According to ML-r2SCAN+rVV10, orthorhombic La₁₈Y₃GaTe₁₇ (space group Cmc2₁, no. 36) has an estimated band gap of 0.00 eV.